Predictions of a model fitted to DFT for real and hypothetical materials (not calculations):

| formula | symmetry | method | result |
|---|---|---|---|
| La₃Zn₂Ir₃ | Cmcm | ML-DFT-r2SCAN | E_coh 5.2 eV atom⁻¹ |
| MgPd₂Ga | I4/mmm | ML-DFT-r2SCAN | bare Drude plasma energy 7.5 eV |